Machine-learning estimates, not calculations

Q: What does ML-predicted HSE06 give for the C_Al-Si_Al pair in θ-Al2O3 (remark: shallow levels aren't counted)?
A: The location of ε(-2/-3) above the valence band edge is 6.34 eV.

Task: estimate the estimated HSE06 result for the nearest-neighbour configuration of interstitial C and Sr at a site normally held by La in hexagonal La2O3 (remark: shallow levels aren't counted).
Answer: +1/-1 thermodynamic level (from VBM) 3.16 eV

Q: What does ML-HSE06 give for phosphorus substituting for germanium beside arsenic at a germanium site in zinc-blende SiGe (an ordered alloy) (remark: shallow levels aren't counted)?
A: The +1/0 level relative to the VBM is 0.98 eV.

Task: estimate the estimated HSE06 result for Mo on B's site next to Zr on B's site in BN in F-43m (remark: shallow levels aren't counted).
Answer: +1/0 level, VBM-referenced 3.8 eV

Task: estimate the ML-predicted HSE06 result for the first-neighbour pair formed by Mn at an interstitial site and the In_Zn substitutional defect in wurtzite ZnO (remark: shallow levels aren't counted).
Answer: E(+2/+1) − E_VBM 1.54 eV

Task: estimate the estimated HSE06 result for a nearest-neighbor pair of Ba in place of one Hf atom and As at a Si site in hafnon, HfSiO4 (remark: shallow levels aren't counted).
Answer: ε(+1/-1) − E_V 1.19 eV

Task: estimate the ML-HSE06 result for B on Ga's site next to interstitial Be in β-Ga2O3 (remark: shallow levels aren't counted).
Answer: transition level above valence band (+2/0) 3.98 eV

Task: estimate the estimated HSE06 result for the Ni_Si-Cl_i complex in zircon, ZrSiO4 (remark: shallow levels aren't counted).
Answer: ε(-1/-2) referenced to the valence band edge 4.37 eV

Q: What does ML-HSE06 give for Ag on Si's site next to interstitial Co in silicon (remark: shallow levels aren't counted)?
A: The ε(0/-1) referenced to the valence band edge is 0.8 eV.

Q: What does ML-predicted HSE06 give for the Nb_B-Si_As complex in cubic BAs in F-43m (remark: shallow levels aren't counted)?
A: The (0/-1) level measured from the valence band maximum is 1.67 eV.

Task: estimate the ML-estimated HSE06 result for a nearest-neighbor pair of a F interstitial and Fe on the Zr site in monoclinic ZrO2 (remark: shallow levels aren't counted).
Answer: ε(-2/-3) above the valence band maximum 3.48 eV

Task: estimate the ML-estimated HSE06 result for the Re-on-Al substitution and the Ge-on-Al substitution side by side in wurtzite AlN in P63mc (remark: shallow levels aren't counted).
Answer: -1/-2 thermodynamic level (from VBM) 5.07 eV

Q: What does ML-HSE06 give for Ga at an O site next to a W atom occupying an In site in c-In2O3 (remark: shallow levels aren't counted)?
A: The ε(+8/+6) referenced to the valence band edge is 0.71 eV.

Task: estimate the estimated HSE06 result for a complex of Mg at a Si site and Se replacing a N atom in β-Si3N4 (remark: shallow levels aren't counted).
Answer: +2/+1 thermodynamic level (from VBM) 0 eV

Q: What does ML-predicted HSE06 give for a complex of Br substituting for O and a Mg_Hf substitution in Hf0.5Zr0.5O2 in hafnia's polar orthorhombic form, with Hf and Zr in alternate (001) planes (remark: shallow levels aren't counted)?
A: The thermodynamic +3/+1 level above the valence band is 0.85 eV.

Q: What does ML-predicted HSE06 give for the Re_In-Cu_i complex in cubic InP in F-43m (remark: shallow levels aren't counted)?
A: The +2/+1 level, VBM-referenced is 0.66 eV.

Task: estimate the ML-estimated HSE result for an interstitial C atom neighboring an interstitial vanadium atom in rutile TiO2 in No. 136 (remark: shallow levels aren't counted).
Answer: (3+/2+) charge transition level above the VBM 2.4 eV

Task: estimate the ML-predicted HSE06 result for the Li_Y-Ti_Y pair in cubic Y2O3 in Ia-3 (remark: shallow levels aren't counted).
Answer: +1/0 ionization level above the VBM 1.12 eV

Q: What does ML-HSE06 give for Mg occupying one Hf site directly beside a single In atom replacing Hf in ferroelectric orthorhombic HfO2 (remark: shallow levels aren't counted)?
A: The transition level for -1/-3 relative to the VBM is 1.56 eV.

Q: What does ML-predicted HSE06 give for a single Zn vacancy as a nearest neighbour of a vacancy on the Ga sublattice in InGaZnO4 in P2/m (an ordered alloy) (remark: shallow levels aren't counted)?
A: The -4/-5 thermodynamic level (from VBM) is 2.59 eV.

Q: What does ML-HSE06 give for a single Lu atom replacing Sn directly beside the Na_Sn substitutional defect in litharge-type SnO (remark: shallow levels aren't counted)?
A: The 0/-1 ionization level above the VBM is 0.15 eV.

Task: estimate the ML-predicted HSE06 result for F on Si's site next to O on C's site in 3C-SiC (remark: shallow levels aren't counted).
Answer: +1/0 level relative to the VBM 2.02 eV

Task: estimate the estimated HSE06 result for P on Ge's site next to interstitial Ge in germanium (remark: shallow levels aren't counted).
Answer: transition level above valence band (+1/0) 0.61 eV

Task: estimate the ML-HSE06 result for a complex of a Sc vacancy and a Co atom at an interstitial site in bixbyite Sc2O3 (remark: shallow levels aren't counted).
Answer: -2/-3 level, VBM-referenced 5.64 eV